Source of all values: a machine-learned model estimating the named method's output, not calculations or measurements. Some random noise has been added.

The value we adopt for the ML-r2SCAN interface segregation energy (lowest-energy interface site minus semiconductor bulk site) of an interface between YSb and Ge(001) containing interstitial Al (remark: an idealized interface) is -1.8 eV.
For Be substituting for Ge at the Sr/Ge(001) interface (remark: an idealized interface), ML-r2SCAN gives the segregation energy (final minus initial energy as the dopant leaves the semiconductor interior for the best interface site) as -1.1 eV.
In the ML-r2SCAN description of an extra Pd atom between lattice sites at the plane of contact between Hf5Ga3 and Si(001) (remark: an idealized interface), the solute segregation energy (energy with the dopant at its preferred interface site less that with it in the semiconductor) is about -2.9 eV.
The segregation energy (negative when the best interface site is more stable than a site inside the semiconductor) for P at a site normally held by Ge placed at the alpha-FeSi2-on-Ge(001) interface (remark: an idealized interface), according to ML-r2SCAN, is -1.42 eV.
Q: What is the ML-r2SCAN energy of segregation (dopant at the optimal interface site minus dopant in the semiconductor) for an extra F atom between lattice sites at the interface of VIr3 on Si(111) (remark: an idealized interface)? A: -0.96 eV.
Entry for amorphous SnO2 on Si(001) with an extra Ag atom between lattice sites at the interface (remark: an idealized interface; a learned potential made the glass): ML-r2SCAN bulk-to-interface segregation energy = about -2.25 eV.
When the Pd_i defect at the buried interface of ErSi-covered Si(110) (remark: an idealized interface) is treated with ML-r2SCAN, the bulk-to-interface segregation energy is about -1.96 eV.
The value we adopt for the ML-r2SCAN interfacial segregation energy of an extra Ru atom between lattice sites at the interface of Lu on Si(110) (remark: an idealized interface) is -3.74 eV.
The predicted best-site segregation energy (interface minus semiconductor interior) for ScRh3 on Si(001) with B substituting for Si at the interface (remark: an idealized interface), using ML-r2SCAN, is about -0.7 eV.
Entry for interstitial Sc at the boundary between Si(110) and a film of TaGe2 (remark: an idealized interface): ML-r2SCAN bulk-to-interface segregation energy = -3.36 eV.
As for an interstitial vanadium atom at the Re/SiGe(110) interface (remark: an idealized interface), the segregation energy per atom (most stable interface position minus a position inside the semiconductor) with ML-r2SCAN comes out at -2.6 eV.
